| Compound | Symmetry | System | Method | Remark | Estimated E$_{gap}$ at the surface [eV] |
|---|---|---|---|---|---|
| Mg2CdZnO4 | Pmn21 | (010) surface | ML-r2SCAN | - | 1.84 |
| La$_{5}$NiO$_{16}$Os$_{3}$ | P-1, #2 | (2-10) face | ML-r2SCAN+U | - | 0.71 |
| CuLaN$_{4}$Zr$_{2}$ | Cmcm, #63 | (130) face | ML-r2SCAN | - | 0.35 |
| GePSeZn | I2$_{1}$2$_{1}$2$_{1}$, #24 | (101) face | ML-r2SCAN | - | 0.57 |
| AsO$_{7}$VZn$_{2}$ | Cm, #8 | (010) face | ML-r2SCAN | - | 2.51 |
| Ag$_{2}$MgS$_{2}$ | I4$_{1}$/amd, #141 | (103) face | ML-r2SCAN+rVV10 | - | 1.79 |
| gadolinium arsenate | I4$_{1}$/amd, #141 | (001) face | ML-r2SCAN | - | 4.25 |
| Dy$_{3}$GaO$_{9}$W | P6$_{3}$, #173 | (11-20) face | ML-r2SCAN | 4f levels left out | 3.38 |
| BaTe | Pm-3m | (111) surface | ML-r2SCAN+rVV10 | - | 1.10 |
| Br$_{6}$IrSc$_{2}$ | P4$_{2}$/mnm, #136 | (100) face | ML-r2SCAN | - | 0.48 |
| NdTaO4 | C2/c | (110) surface | ML-r2SCAN | 4f levels left out | 4.40 |
| Al2CS | I-42d | (110) surface | ML-r2SCAN | - | 1.45 |